Within ML-DFT (PBEsol), NbNiIrGa (I-4m2) is found to have an electrical resistivity at 300 K of 52 μΩ·cm. Within ML-r2SCAN+rVV10, Ba2Ca3Fe4TeP4O22 (P42/m) is found to have a predicted bandgap energy of 0.68 eV. A (0001) slab of Lu3Pd2AuCN2 (P3m1) was studied in ML-r2SCAN meta-GGA, where its F adsorption energy (r2SCAN) equals 0.08 eV. P4/mmm TiAl(101) on P43212 ZnP2(001) was studied in ML-r2SCAN+rVV10 (remark: this method failed a lab check), where its work of separation (WoS) equals 1.81 J m-2.